A machine-learned model estimated all of the following values to approximate the stated functional; they are not calculations or measurements. Some random noise has been added.

The value we adopt for the ML-estimated r2SCAN relaxed separation work of Al(001) on MoSi2(001) (molybdenum disilicide structure) with P at an areal density of 13.0 nm^-2 where the two meet (remark: not checked against measurements) is about 1.10 J/m2.
For the HfGe2 (C49)/Si(001) interface with substitutional Se on the Si site (remark: an idealized interface), the solute segregation energy (energy with the dopant at its preferred interface site less that with it in the semiconductor) expected from ML-estimated r2SCAN is -1.9 eV.
Estimated separation energy per unit area (after relaxation, impurity kept on the side that minimizes the energy) for the Ta(110)/baddeleyite-type HfO2(001) junction incorporating N at 13.3 atoms per nm² (remark: not checked against measurements) (ML-estimated r2SCAN): 0.9 J/m².
Note on Si (Fd-3m) containing an extra Hf atom between lattice sites attached to the vacancy-dopant cluster Te2V: incremental binding energy (separate cluster and interstitial minus the combined complex, all neutral) with ML-estimated HSE06 is 2.2 eV.
The defect-pair binding energy (all species neutral, positive for attraction) obtained with ML-estimated HSE06 for one N atom in place of a host O atom and an extra F atom between lattice sites in adjacent positions in the SnO (P4/nmm) lattice is 1.23 eV.
If ML-estimated r2SCAN+rVV10 is used for an overlayer of Pd(001) on IrO2(110) (rutile structure) with a sheet density of 3.0e14 O atoms per cm² at the buried interface (remark: this method has passed no lab check, and failed one on pairs that react), the resulting relaxed work of adhesion is 2.5 J/m².
The ML-estimated r2SCAN+rVV10 functional places the relaxed work of separation (impurity left on the energetically preferred surface) for RuAl(110) on β-YF3-type YF3(001) with 9.2e14 Ti atoms per square centimetre trapped beneath the film (remark: this method failed a lab check: a work of adhesion's change between two substrates) at 1.39 J/m2.
[ML-estimated r2SCAN] The segregation energy (minimum dopant energy over interface sites minus its energy within the semiconductor) for the Pt interstitial at the junction of TiAl and SiGe(110) (remark: an idealized interface) is -2.64 eV.
The ML-estimated HSE06 result for the pairwise binding energy of a single As atom replacing Ge adjacent to a single Ta interstitial in Ge (Fd-3m) (remark: all defects neutral) is 0.76 eV.
Entry for Sn(100) on rhombohedral trifluoride-type AlF3(01-12) with Cl at a coverage of 1/3 ML between them (remark: this method failed a lab check: a work of adhesion's change between two substrates): ML-estimated r2SCAN+rVV10 relaxed work of separation (cost per unit area of detaching the film, with the impurity on the more favourable face) = 0.4 J/m2.
Method: ML-estimated HSE06; property: complex binding energy (sum of the two neutral formation energies minus that of the neutral pair); structure: Fe at an interstitial site in the first coordination shell of the S-on-Si substitution in SiGe (F-43m); value: 0.7 eV.
Within ML-estimated HSE06, the neutral-interstitial binding energy for one Ni atom in an interstitial position held at a vacancy decorated with two Zn on adjacent substitutional sites in Si comes to 2.2 eV.
The ML-estimated r2SCAN data give the relaxed separation work (lower of the values for leaving the impurity on the film or on the substrate) for the Ir(111)/Ti-ended Ti2AlN(0001) (211 MAX structure) interface after the addition of N at 9.3 atoms per nm² (remark: not checked against measurements) as 1.24 J/m².
In this work, the binding energy (drop in energy from two distant neutral defects to one neutral pair) for the As_B substitutional defect with the vanadium-on-B substitution as its nearest neighbour in cubic BN at the ML-estimated HSE06 level is 0.69 eV.
In the ML-estimated r2SCAN description of Ge on the Si sublattice at the plane of contact between Zr2Si and Si(111) (remark: an idealized interface), the bulk-to-interface segregation energy is 0.3 eV.
